Predictions of a model fitted to DFT for possibly hypothetical materials (not calculations).

When YZn (100) on top of TiSi2 (010) [Cmcm], lattice match 2 is calculated with ML-r2SCAN+rVV10 (remark: this method failed a lab check), the ideal work of separation (W_sep) is 3.76 J m⁻². When CaTiO3 (010) on top of BiGaO3 (001), lattice match 3 is calculated with ML-r2SCAN+rVV10 (remark: this method failed a lab check), the ideal work of separation (W_sep) is 1.51 J m⁻². When Sn (101) on top of bcc W (111) is calculated with ML-r2SCAN+rVV10 (remark: this method failed a lab check), the ideal work of separation (W_sep) is 3.43 J m⁻². When AgInSe2 (110) on top of MgGeO3 (110) is calculated with ML-r2SCAN+rVV10 (remark: this method failed a lab check), the ideal work of separation (W_sep) is 0.56 J m⁻². We ran ML-r2SCAN+rVV10 on trigonal GeO2 (10-10) on top of CaO (100) (remark: this method failed a lab check) and found that its ideal work of separation (W_sep) is 1.84 J m⁻². We ran ML-r2SCAN+rVV10 on CaF2 (111) on top of BeO (11-20) (remark: this method failed a lab check) and found that its ideal work of separation (W_sep) is 0.89 J m⁻². We ran ML-r2SCAN+rVV10 on P42/nmc Zn3P2(100) on Ia-3 Gd2O3(110) (remark: this method failed a lab check) and found that its ideal work of separation (W_sep) is 1.33 J m⁻². We ran ML-r2SCAN+rVV10 on Ni3S2 (10-11) on top of tetragonal GeO2 (110) (remark: this method failed a lab check) and found that its ideal work of separation (W_sep) is 0.73 J m⁻².